# Surrogate-model predictions (not first-principles results)

When SrTiO₃/BiLu₀.₅Sc₀.₅O₃ grown on SrTiO₃(001) is calculated with an ML model of a dielectric-dependent hybrid + SOC (remark: this method failed a lab check), the hole barrier from the first layer into the second is -0.83 eV.
We ran an ML model of a dielectric-dependent hybrid + SOC on β-Ga₁.₇₅Al₀.₂₅O₃/β-In₀.₅Al₀.₅GaO₃ grown on β-Al₁.₅In₀.₅O₃(001) (remark: this method failed a lab check) and found that its hole barrier from the first layer into the second is -0.22 eV.